Estimates, from a fitted model

Columns: ML-estimated band gap energy [electron-volts]; ML-estimated Debye temperature [K]; ML-estimated shear modulus [GPa]; ML-estimated average atomic volume [Å³/atom]
Sm1.2Pr0.8CuO4 | 1.65, 397, 70, 13.14
NaAg0.92Cd0.08N2O4 | 2.88, 226, 9.8, 14.00
GeS$_{0.8}$Se$_{0.2}$ | 1.46, 260, 22.2, 21.0
Sr$_{2}$CaGa$_{2}$Se$_{5}$O$_{7}$ | 2.77, 287, 24.4, 18.41
K2Bi3Sb3Se7S3 | 0.88, 174, 15.1, 28.7
SbBrO | 2.99, 173, 15.1, 22.5
P$_{2}$S$_{5}$ | 3.08, 210, 8.5, 25.2
Y$_{0.08}$In$_{1.92}$O$_{3}$ | 3.62, 421, 63, 12.86